Surrogate-model predictions:

With ML-DFT (r2SCAN), we obtain for CrSnPO5 (P4_12_12) a maximum longitudinal piezoelectric coefficient e_33* of 0.1 C m⁻².